compound  space group  system  theory  remark  result
(111)-oriented AlCl6NaRb2 surface  Fm-3m, #225  from the bulk band edges  ML-HSE06  -  valence band maximum below the vacuum level 6.48 eV
La3Mn2O9Ta  P63/mmc, #194  -  ML-HSE06  -  high-frequency dielectric constant ε∞ 4.41
ZrNi2Ga contact on GaN(000-1)  -  -  ML-r2SCAN  -  interfacial energy 0.57 J/m²
NbCu3MoC17  P-3m1  -  ML-r²SCAN, quasi-harmonic to first order  -  αV/3 at 300 K (r2SCAN) 6.4 ppm/°C
CuZn(110) coating on CaO(001)  -  -  ML-r²SCAN+rVV10 with HSE06 band edges  -  n-type SBH 2.93 eV
Al3RuSn2Y3  P-62m, #189  neutral tin monovacancy, Sn-rich regime  ML-r2SCAN  -  E_form 2.54 eV
R-3m BaGeF6(11-20) on I-42d MgGeAs2(001)  -  -  ML-r²SCAN+rVV10 with HSE06 band edges  -  valence-band offset (BaGeF6 minus MgGeAs2) -6.23 eV
CaN8Ti7  Pbam, #55  -  ML-r2SCAN  -  mean linear CTE at 300 K 8.1 ppm/°C
B2O3  P-421c, #114  neutral oxygen monovacancy, O-rich regime  ML-r2SCAN  -  E_form 6.74 eV
monolayer GaS on Al(111)  -  -  ML-r²SCAN+rVV10  -  unrelaxed work of separation W_sep 0.30 J/m²
amorphous In24Ga14Sb51S11 (at.%)  -  -  ML-r²SCAN+rVV10  a learned potential made the glass  modulus of elasticity in tension 41.5 GPa
(10-17)-oriented Ag4In11NiS surface  R3m, #160  -  an ML model of the study of adsorption in HSE06 (starting from r²SCAN's structures)  -  Ead of H using HSE06 -0.02 eV
(201)-oriented Ca6IrZn surface  Pm-3, #200  -  ML-r2SCAN  -  work function φ 2.83 eV
ZrW2 contact on GaN(0001)  -  -  ML-r²SCAN with HSE06 band edges  this method failed a lab check  n-type SBH 0.72 eV
Sc6Si3Rh2F18  P21/m  (101) surface  ML-r²SCAN+rVV10  -  valence band maximum below the vacuum level 4.58 eV
CaNaY  P3m1, #156  -  ML-r²SCAN, quasi-harmonic to first order  -  αV/3 at 300 K (r2SCAN) 22.4 ppm/°C
ordered Ca1.5Sr0.5Ge  Pmc21, #26  -  ML-r2SCAN  -  B0 36.4 GPa
SnNbMoO6  P42nm  neutral O vacancy, O-rich  ML-r2SCAN  -  E_form 4.59 eV
BiClF8  P-1, #2  -  ML-r2SCAN  -  ε∞ (r2SCAN) 2.42
InK2O2Pr5  I4/mmm, #139  -  ML-PBEsol  -  resistivity ρ at 300 K 60 μΩ·cm
ordered Hf0.5Ti0.5Sb  R-3m, #166  -  ML-PBEsol + SOC  -  resistivity ρ at 300 K 40.2 μΩ·cm
C2/c YNbO4(010) on Pm-3m LaAlO3(110)  -  -  ML-r²SCAN+rVV10  this method failed a lab check  work of separation 1.59 J/m²
As4Cu2Mg2Sr3  P-3m1, #164  iron incorporated on the magnesium sublattice  ML-r²SCAN with HSE06 band edges  further charges may be stable  (+/0) CTL above the VBM 0.06 eV
amorphous Ge9Sb17Te19Se55 (at.%)  -  -  ML-r²SCAN+rVV10  a learned potential made the glass  density (d) 4.98 g/cm^3